Surrogate-model predictions

β-Ga2O3 in No. 12, N–W complex (N_O–W_Ga) | ML-estimated HSE06 (remark: shallow levels aren't counted) | (2+/+) defect level below the bottom of the conduction band: 1.56 eV
4H-SiC in P63mc, Bi on Si's site next to O on C's site | ML-HSE06 (remark: shallow levels aren't counted) | (3+/+) defect level below the bottom of the conduction band: 2.56 eV
zircon (ZrSiO4), Al–Sn complex (Al_Si–Sn_Zr) | ML-predicted HSE06 (remark: shallow levels aren't counted) | (0/-) defect level below the bottom of the conduction band: 5.77 eV
AlAs, Cl–Cr complex (Cl_i–Cr_i) | ML-estimated HSE06 (remark: shallow levels aren't counted) | (0/-) defect level below the bottom of the conduction band: 0.35 eV
fluorite CaF2, Ga–Lu complex (Ga_F–Lu_Ca) | ML-predicted HSE06 (remark: shallow levels aren't counted) | (3+/+) defect level below the bottom of the conduction band: 5.33 eV
GaP, Sn–Na complex (Sn_Ga–Na_i) | ML-HSE06 (remark: shallow levels aren't counted) | (2+/0) defect level below the bottom of the conduction band: 0.17 eV
alpha-Al2O3 in No. 167, Fe–F complex (Fe_Al–F_i) | estimated HSE06 (remark: shallow levels aren't counted) | (-/2-) defect level below the bottom of the conduction band: 3.43 eV
InP, Be–In complex (Be_In–In_i) | estimated HSE06 (remark: shallow levels aren't counted) | (2+/0) defect level below the bottom of the conduction band: 0.33 eV